Learned estimates of DFT results for real and hypothetical materials.

Calculations on NaCdAsO₄ in P1̄, no. 2 (carriers: electrons) with ML-HSE06 with spin-orbit coupling where it matters, over all directions yield an electron effective mass m* of 0.38 m₀.